Surrogate-model predictions

Within estimated r2SCAN+rVV10, the Te(10-10)/MgCl2(0001) interface is found to have a separation work of 0.16 J/m^2.
Within estimated r2SCAN+rVV10, the Zn(0001)/TbHg(110) interface is found to have a separation work of 1.77 J/m^2.